crystal; method; remark; hole Schottky barrier [eV]
P63/mmc C(0001) on P63mc AlN(11-20), fit 3; ML-r2SCAN+rVV10 with HSE06 band edges; this method failed a lab check; 2.12
I4/mmm Pt2Si(112) on Im-3 IrP3(100); ML-r2SCAN+rVV10 with HSE06 band edges; this method failed a lab check; -0.30
Fm-3m Pd(100) on Fd-3m Ge(100); ML-r2SCAN+rVV10 with HSE06 band edges; this method failed a lab check; 0.04
I4/mmm In(101) on F-43m CuBr(110); ML-r2SCAN+rVV10 with HSE06 band edges; this method failed a lab check; 1.05
Pt2Si(112)/NaI(100); ML-r2SCAN+rVV10 with HSE06 band edges; this method failed a lab check; 2.01
ZrW2(100)/NdSe2(100); ML-r2SCAN+rVV10 with HSE06 band edges; "this method failed a lab check; 4f levels left out"; 0.70
RhTe(10-10)/Y2SiO5(20-1); ML-r2SCAN+rVV10 with HSE06 band edges; this method failed a lab check; 3.07
Fe2B(101)/ScTaO4(110); ML-r2SCAN+rVV10 with HSE06 band edges; this method failed a lab check; 4.03
K(111)/CaSc2O4(001); ML-r2SCAN+rVV10 with HSE06 band edges; this method failed a lab check; 4.47
Ag(100)/NaCl(100), coincidence cell 2; ML-r2SCAN+rVV10 with HSE06 band edges; this method failed a lab check; 4.12
Mo(110)/AgBr(111); ML-r2SCAN+rVV10 with HSE06 band edges; this method failed a lab check; 1.55
Cmcm Y3Ge4(001) on Fd-3m Ge(111), fit 3; ML-r2SCAN+rVV10 with HSE06 band edges; this method failed a lab check; 0.09